| formula | space group | case | method | remark | result |
|---|---|---|---|---|---|
| (001)-oriented Zn₂IrMg surface | Cmcm | - | ML-DFT (r2SCAN) | - | work function 4.2 eV |
| a-Al₂O₃ with a crystalline W₃Ta overlayer, interfacial oxygen 7 nm⁻² | - | - | ML-DFT (r2SCAN) | a learned potential made the glass; this method failed a lab check | effective work function 4.7 eV |
| K2Ba2O3 | R-3m | - | ML-DFT (r2SCAN) | - | static permittivity 19 |
| (111̄)-oriented NiUO₄ surface | P2₁/c | from the bulk band edges | ML-r2SCAN+U | - | ionization energy 6.9 eV |
| GaLaTe₂ | Cm | - | ML-r2SCAN and r2SCAN+rVV10 | - | static permittivity 25 |
| VAgFr₂Cl₆ | C2/m | - | ML-r2SCAN+U+rVV10 | - | mean electron mass 14 m_e |
| monolayer BiOBr on Pt(110) | - | - | ML-r2SCAN+rVV10 with HSE06 band edges | this method failed a lab check | electron barrier -0.2 eV |
| CdS(101̄0) [P6₃mc] grown on Ba₃SnO(100) [Pm3̄m] | - | - | ML-r2SCAN+rVV10 | this method failed a lab check | work of separation 1.4 J/m² |
| Ag2SiSe3 | P212121 | - | ML-DFT (r2SCAN) | - | static permittivity 11 |
| AgGdMgSe₂S | Cmcm | point defect V_Se, at the allowed chemical potentials that minimize its formation energy | ML-r2SCAN+rVV10 with HSE06 band edges | further charges may be stable | formation energy with Fermi level in mid gap 2.8 eV |
| V₂TiO₇ | Pa3̄ | point defect Si_V | an ML model of the study of a defect (r2SCAN, against HSE06's band edges, with one trapped carrier's self-interaction removed) | further charges may be stable | defect's formation energy in mid-gap, under the growth that favours it 1.2 eV |
| BiScRb₂K₂Cs₂S₆ | P1̄ | - | ML-r2SCAN+rVV10 | - | mean lattice thermal conductivity with one isotope of each element at 300 K by the Boltzmann equation in r2SCAN 0.4 W/(m K) |
| La₅O₁₀Te₂Cl₃ | C2/m | - | ML-DFT (r2SCAN) | - | static permittivity 19 |
| Li2MgGeTe4 | I-42m | neutral Li vacancy, Li-rich | ML-DFT (r2SCAN) | - | defect formation energy 2.5 eV |
| AlMg₂AgS₄ | I4̄ | - | ML-DFT (r2SCAN) | - | electronic permittivity by r2SCAN 4.5 |
| PdAg₄Al₄Ra₂F | Pmma | - | ML-DFT (r2SCAN) | - | predicted band gap 0.0 eV |
| SrCu2O3 | Cmmm | - | ML-DFT (r2SCAN) | - | hole mass 1.1 m_e |
| SnCa₂TeSe₂ | Cmc2₁ | point defect V_Se, at the allowed chemical potentials that minimize its formation energy | ML-r2SCAN+rVV10 with HSE06 band edges | further charges may be stable | formation energy with Fermi level in mid gap 2.1 eV |
| Al₃Ca₂ | Cmcm | - | ML-r2SCAN+rVV10 | - | bulk modulus 43 GPa |
| C₂₄H₂₀BCs | I4̄2m | - | ML-r2SCAN and r2SCAN+rVV10 | - | static permittivity 3.6 |
| C₂₄H₁₂B₂N₄S₄ | P1̄ | - | ML-r2SCAN+rVV10 | - | energy of formation 0.1 eV/atom |
| C₈H₅NO₈U | C2/c | - | ML-hybrid DFT (HSE06) | - | electronic permittivity 2.9 |
| AlAs₀.₈₁₂₅P₀.₁₈₇₅/In₀.₂₅Ga₀.₇₅P heterojunction grown on GaAs(001) | - | - | ML-HSE06 + SOC | this method failed a lab check | hole barrier from the first layer into the second -0.2 eV |
| CdBa₃O₄ | Cmmm | - | ML-r2SCAN+rVV10 | - | mean lattice thermal conductivity with one isotope of each element at 300 K by the Boltzmann equation in r2SCAN 1.6 W/(m K) |